Machine-learning estimates, not calculations

Formula  Theory  Remark  Work of separation [J/m²]
L12 VRh3 (100)/tetragonal Pd4Se (110) junction  estimated r2SCAN+rVV10  -  4.6
Cu3Au-type VIr3 (111)/hexagonal Nb2GaC (0001) junction  estimated r2SCAN+rVV10  -  5.9
orthorhombic ZnSiN2 (100)/triclinic Te3SeO8 (001) junction  estimated r2SCAN+rVV10  -  1.2
NaF (001) (rock salt structure)–La (111) interface  estimated r2SCAN+rVV10  this method failed a lab check: a work of adhesion's change between two substrates  0.5
cubic K2SnCl6 (100)/HfO2 (001) [Pbca] junction  estimated r2SCAN+rVV10  -  0.5
CuAu(101) on CaMoO4(001) (scheelite structure)  estimated r2SCAN+rVV10  this method failed a lab check: a work of adhesion's change between two substrates  0.5
Pm-3m TaIr3(110) on Fm-3m Mg2Si(111)  estimated r2SCAN+rVV10  this method failed a lab check: work of separation  4
P63/mcm Hf5Si3(10-10) on P21/m ZrTe3(10-1)  estimated r2SCAN+rVV10  -  2.5
TiSi2 (001) (C49 structure)–Ce (001) interface  estimated r2SCAN+rVV10  this method has passed no lab check, and failed one on pairs that react  2.7
Im-3m V(110) on Fm-3m Cs2TeCl6(111)  estimated r2SCAN+rVV10  this method failed a lab check: work of separation  2.2
tetragonal CoPt (101)/cubic TiRu (100) junction  estimated r2SCAN+rVV10  -  4.9
cubic Rb2S (110)/orthorhombic perovskite NdRhO3 (100) junction  estimated r2SCAN+rVV10  -  1.3
zinc-blende AgI (100)/cubic K2PtCl6 (100) junction  estimated r2SCAN+rVV10  -  0.3
LaAlO3 (10−10) (rhombohedral perovskite structure)–Os (0001) interface  estimated r2SCAN+rVV10  this method failed a lab check: a work of adhesion's change between two substrates  1.2
Sr-terminated SrHfO3 (010) (orthorhombic perovskite structure)–Os (0001) interface  estimated r2SCAN+rVV10  this method failed a lab check: a work of adhesion's change between two substrates  0.9
cubic LaPd3 (110)/face-centered cubic Pd (100) junction  estimated r2SCAN+rVV10  -  3.4
α-Ti3AlC2 (0001)/cubic NbC (100) junction  estimated r2SCAN+rVV10  -  3.9
face-centered cubic Pt (111)/tetragonal AgGaSe2 (110) junction  estimated r2SCAN+rVV10  this method failed a lab check: work of separation  1.7
β-Ta2N (10-10)/body-centered tetragonal Pa (101) junction  estimated r2SCAN+rVV10  -  4.6
tetragonal SrS2 (001)/cubic HgF2 (100) junction  estimated r2SCAN+rVV10  -  2.5
hexagonal CuS (0001)/orthorhombic Ba2ZnAs2 (110) junction  estimated r2SCAN+rVV10  this method failed a lab check: work of separation  1.1
trigonal TiTe2 (0001)/orthorhombic BaBr2 (100) junction  estimated r2SCAN+rVV10  this method failed a lab check: work of separation  0.2
Al(111) on Ta-ended TaN(0001) (tungsten carbide structure)  estimated r2SCAN+rVV10  this method has passed no lab check, and failed one on pairs that react  4.4
F-43m AgI(100) on P-4m2 InGaSb2(001) [zincblende (100)]  estimated r2SCAN+rVV10  -  0.8
trigonal BaMg2As2 (0001)/trigonal Se (10-10) junction  estimated r2SCAN+rVV10  -  0.6
orthorhombic CaTi2O4 (001)/cubic FeSi (100) junction  estimated r2SCAN+rVV10  this method failed a lab check: work of separation  2.2
P-3m1 Sb2Te(0001) on I4/mcm Pt3Ge(101)  estimated r2SCAN+rVV10  -  1.4
orthorhombic YGe3 (010)/hexagonal Zr3Al3C5 (0001) junction  estimated r2SCAN+rVV10  -  2.5
rhombohedral Sb (0001)/tetragonal TiAl (101) junction  estimated r2SCAN+rVV10  -  1.3
orthorhombic NbB (111)/cubic TaC (100) junction  estimated r2SCAN+rVV10  -  3.1
Fm-3m SnF3(100) on R-3m KNdS2(10-14)  estimated r2SCAN+rVV10  -  0.6
trigonal Ge2Sb2Te5 (0001)/cubic Cs2PtCl6 (111) junction  estimated r2SCAN+rVV10  -  0.3